Neural-network predictions for real and hypothetical materials:

When Rb2GeSe3 (P31m) is calculated with ML-r2SCAN meta-GGA, the bulk modulus is 15 GPa. When amorphous Al-Si-Ti-O (cation ratio Al:Si:Ti = 45:44:11) is calculated with ML-HSE06 hybrid DFT (remark: a learned potential made the glass), the predicted band gap E_g including band-tail states is 4.5 eV. When amorphous Al-P-B-O (cation ratio Al:P:B = 61:21:18) is calculated with ML-r²SCAN+rVV10 (remark: a learned potential made the glass), the ΔE_f is -2.9 eV atom⁻¹. When the Hg₀.₆₂₅Mg₀.₃₇₅S₀.₈₁₂₅Se₀.₁₈₇₅/InAs₁₋ₓSbₓ (x = 0.0625) interface on a (001) Al₀.₁₂₅Ga₀.₈₇₅Sb substrate is calculated with ML-HSE06 + spin-orbit coupling (remark: this method failed a lab check), the valence band lineup (first layer measured from the second layer) is -0.8 eV. We ran ML-r2SCAN meta-GGA on the (10-10) surface of La6Gd2O11 (P63mc) (from the bulk band edges) and found that its ionization energy is 2.6 eV. When the (001) surface of MnCo2O4 (Imma) is calculated with ML-r2SCAN meta-GGA, the ionization energy is 5.2 eV. We ran ML-r2SCAN meta-GGA on a (101̄1)-oriented Mn₂SrAs₂ surface (P3̄m1) (from the bulk band edges) and found that its ionization energy is 3.5 eV. We ran ML-r2SCAN meta-GGA on amorphous (Hf₀.₈₁Si₀.₁₉)O₂ (remark: a learned potential made the glass) and found that its static relative permittivity ε_r is 15. When amorphous Zr-Si-Y-O (cation ratio Zr:Si:Y = 59:33:8) is calculated with ML-r²SCAN with HSE06's shift (remark: a learned potential made the glass; this method failed a lab check), the predicted Tauc-plot optical bandgap is 5.4 eV. When Ga₂Nb₃Te₅As₂S₃ (P4₂/nnm) is calculated with ML-r²SCAN, quasi-harmonic to first order, the r²SCAN orientation-averaged coefficient of linear thermal expansion at 300 K is 11 ×10⁻⁶ K⁻¹. When largely disordered Ru3Pb on amorphous Al2O3 with 7 O/nm² between them is calculated with ML-r2SCAN meta-GGA (remark: a learned potential made the glass), the unrelaxed interfacial separation energy per unit area is 1.8 J m⁻². When NbSe₂(0001)/BaCu₂S₂(001) is calculated with ML-r²SCAN+rVV10 with HSE06 band edges (remark: this method failed a lab check), the n-SBH is 1.5 eV. When Pm-3m YZn(111) on Pm-3m BaSnO3(100) is calculated with ML-r²SCAN+rVV10 (remark: this method failed a lab check), the ideal work of separation (W_sep) is 3.8 J m⁻². When CoS₆F₂ (P1̄) is calculated with ML-HSE06 hybrid DFT, the predicted band gap E_g is 2.6 eV. We ran an ML model of a learned potential on amorphous Ge18As27Si7S48 and found that its mass density (ρ) is 3.1 g cm⁻³. We ran ML-r²SCAN+rVV10 on Nb₂MgCO₈ (P1) and found that its electron effective mass is 3 m0.